Estimated by a model fitted to DFT

4H-SiC, Pd-for-C substitution paired with K in an interstitial position (Pd_{C}–K_{i}) | surrogate DFT-HSE06 (remark: shallow levels aren't counted) | (0/1-) CTL above the VBM: 2.27 eV
2H-MoS2 (P63/mmc, no. 194), C in an interstitial position paired with Co in an interstitial position (C_{i}–Co_{i}) | ML-DFT-HSE06 (remark: shallow levels aren't counted) | (0/1-) CTL above the VBM: 1.1 eV
AlN, Si-for-Al substitution paired with a Sr-for-Al substitution (Si_{Al}–Sr_{Al}) | surrogate DFT-HSE06 (remark: shallow levels aren't counted) | (2+/1+) CTL above the VBM: 0.28 eV
α-Al2O3 (R-3c), As on Al's site next to N on O's site | ML-estimated DFT-HSE06 (remark: shallow levels aren't counted) | (1+/0) CTL above the VBM: 4.66 eV
cubic BN, Ag-for-B substitution paired with an In-for-B substitution (Ag_{B}–In_{B}) | ML-estimated DFT-HSE06 (remark: shallow levels aren't counted) | (0/1-) CTL above the VBM: 1.74 eV
HfO2 (Pca21, no. 29), Ni-for-Hf substitution paired with a Sr-for-Hf substitution (Ni_{Hf}–Sr_{Hf}) | ML-estimated DFT-HSE06 (remark: shallow levels aren't counted) | (1-/2-) CTL above the VBM: 1.53 eV
HfSiO4 (I41/amd, no. 141), Ta-for-Si substitution paired with a vacant O site (Ta_{Si}–Va_{O}) | ML-DFT-HSE06 (remark: shallow levels aren't counted) | (0/1-) CTL above the VBM: 5.3 eV
Si, In on a lattice site paired with Li on a lattice site (In_{Si}–Li_{Si}) | estimated DFT-HSE06 (remark: shallow levels aren't counted) | (0/1-) CTL above the VBM: 0.68 eV